Surrogate-model predictions

formula  theory  remark  work of separation [J/m²]
orthorhombic CaAg (001) deposited on hexagonal InN (11-20)  surrogate r2SCAN+rVV10  this method failed a lab check: work of separation  1.73
tetragonal MgSiAs2 (110) deposited on trigonal CaMg2N2 (10-11)  surrogate r2SCAN+rVV10  -  0.89